Surrogate-model predictions

crystal	symmetry	system	method	result
SnO2	-	K in interstitial configuration [+1], rutile	ML-r2SCAN	kinetic barrier to long-range diffusion 0.35 eV
ZrSiO4	I41/amd	interstitial In in the +3 charge state, zircon-type	estimated r2SCAN	kinetic barrier to long-range diffusion 0.42 eV
ZnS	-	interstitial Cu [0], zinc-blende	ML-estimated r2SCAN	migration barrier 0.39 eV
GaP	F-43m	migration of interstitial tungsten, zinc-blende, charge +2	ML-r2SCAN	long-range migration barrier 1.19 eV
BAs	F-43m	mobile interstitial N with charge 0, zinc-blende	surrogate r2SCAN	migration barrier 1.56 eV
C	Fd-3m	+3 state of As_int, diamond-cubic	surrogate r2SCAN	migration barrier 3.95 eV
Y2O3	-	interstitial B, q = +3, bixbyite	surrogate r2SCAN	kinetic barrier to long-range diffusion 2 eV
Al2O3	R-3c	As_i [+3], corundum	estimated r2SCAN	long-range migration barrier 2.97 eV
AlN	P63mc	migration of interstitial Si, wurtzite, charge +2	ML-predicted r2SCAN	energy barrier for diffusion (excluding formation) 1.24 eV
monoclinic ZrO2	-	Ag interstitial in charge state 0	estimated r2SCAN	long-range migration barrier 2.07 eV
YF3	-	Hf on interstitial sites carrying total charge +2, orthorhombic	ML-predicted r2SCAN	migration barrier 1.76 eV
CdTe	F-43m	Hf migration by the vacancy mechanism, zinc-blende, on Cd's site, paired with a vacancy of Cd, charge 0	surrogate r2SCAN	migration barrier 1.4 eV
Co	-	Na(Co) diffusing via V(Co), hcp	surrogate r2SCAN	diffusion barrier 1.26 eV
In2O3	-	Bi interstitial in the +5 charge state, bixbyite	ML-estimated r2SCAN	migration barrier 1.94 eV
SiC	F-43m	+1 state of interstitial Nb, 3C	ML-estimated HSE06	rate-limiting migration barrier 1.72 eV
fluorite CaF2	-	S on the F site paired with a F vacancy in the -2 charge state	ML-estimated HSE06	activation energy for migration 2.98 eV
LaAlO3	R-3c	Fe interstitial, q = 0, rhombohedral	estimated r2SCAN	energy barrier for diffusion (excluding formation) 1.34 eV
Ga2O3	C2/m	Pd migration by the interstitial mechanism, β-phase, charge +1	ML-r2SCAN	activation energy for migration 0.26 eV
SnO	P4/nmm	migration of interstitial arsenic, tetragonal, charge +1	ML-estimated r2SCAN	diffusion barrier 0.79 eV
InP	-	+4 state of Ge(i), zinc-blende	ML-predicted HSE06	migration energy 2.05 eV
SiO2	P3221	H_i in charge state +1, α-quartz	ML-r2SCAN	kinetic barrier to long-range diffusion 0.54 eV
diamond-cubic Ge	Fd-3m	interstitial vanadium diffusion, neutral	surrogate DFT-r2SCAN	migration barrier 0.93 eV
SiGe, ordered as zinc blende (the real alloy is random)	-	mobile interstitial Sr [+2]	ML-estimated r2SCAN	diffusion barrier 1.65 eV
Si	-	vacancy-assisted Sb on Si sites (with V_Si) carrying total charge 0, diamond-cubic	ML-r2SCAN	migration barrier 1.32 eV
ZnTe	F-43m	Al migration by the interstitial mechanism, zinc-blende, charge +1	ML-predicted r2SCAN	migration barrier 1.03 eV
CoSi2	Fm-3m	substitutional Ru on the Si sublattice diffusing with a Si vacancy, fluorite-type	ML-r2SCAN	diffusion barrier 2.02 eV
BeO	P63mc	mobile interstitial Y, q = +1, wurtzite	ML-predicted r2SCAN	activation energy for migration 1.68 eV
La2O3	-	As on interstitial sites in charge state +1, hexagonal	estimated r2SCAN	hopping barrier for long-range diffusion 1.03 eV
AlAs	F-43m	Pd_int^0, zinc-blende	ML-predicted HSE06	long-range migration barrier 0.43 eV
TiO2	I41/amd	interstitial Au diffusion, anatase, charge +2	surrogate r2SCAN	diffusion barrier 1.29 eV
GaSb	-	Ru interstitial carrying total charge +2, zinc-blende	estimated HSE06	long-range migration barrier 1.23 eV
Y3Al5O12	Ia-3d	C migration by the vacancy mechanism, garnet, on O's site, paired with a vacancy of O, charge 0	estimated r2SCAN	migration barrier 1.83 eV